| Crystal | Space group | Functional | Cohesion energy calculated with SO coupling [eV atom⁻¹] |
|---|---|---|---|
| N$_{2}$Pd$_{2}$Ga | P4/mbm, tetragonal | ML-r2SCAN+rVV10 | 4.24 |